# Estimates from a network trained on simulations for known or invented materials

crystal & space group & case & theory & remark & result \\
\hline
tetragonal Au3 B4 Ba2 Cu1 & P-4m2 & - & ML-r²SCAN & - & ħω_p 3.7 eV \\
(111)-oriented monoclinic Ca1 I8 Mg1 Zn2 surface & C2/m & - & ML-r2SCAN+rVV10 & - & specific surface energy 0.2 J/m^2 \\
Si(110) covered by B(10-11) & - & - & ML-r2SCAN+rVV10 with HSE06 band edges & - & valence-band edge of the film above that of the substrate 0.2 eV \\
orthorhombic Cu5 Rh1 Sb2 & Immm & - & ML-r²SCAN & - & ħω_p 5.5 eV \\
(20-25)-oriented rhombohedral Ag1 Cd2 Cl1 O2 surface & R-3m & - & ML-r²SCAN & - & ionization potential (IP) 5.9 eV \\
monoclinic Au5 Co2 Pd3 Y10 & P2/m & - & ML-r²SCAN & - & K0 84 GPa \\
HfF4 & C2/c & - & ML-r²SCAN & - & static relative permittivity 11 \\
Sr8TiSn4Pd3O24 & C2/c & - & ML-r²SCAN & without LO-TO splitting & highest Γ-point phonon frequency 782 cm-1 \\
HfSr amorphous alloy (atomic ratio Hf:Sr = 83:17) & - & - & ML-r2SCAN+rVV10 & a learned potential made the glass & mass density ρm 10.6 g/cm^3 \\
Fm-3m TaC(100) on Cmc21 Cs2S3(110) & - & - & ML-r2SCAN+rVV10 & this method failed a lab check & ideal work of separation 0.5 J/m^2 \\
monoclinic Al2 La8 S8 Se2 Zr3 & P21/m & - & ML-r²SCAN & - & modulus of rigidity 42 GPa \\
ordered Hg$_{0.25}$Zn$_{0.75}$S & No. 31 & potassium substituting for zinc & an ML model of the study of a defect (r2SCAN, against HSE06's band edges) & further charges may be stable & defect formation energy at mid-gap under the most favorable growth conditions 2.1 eV \\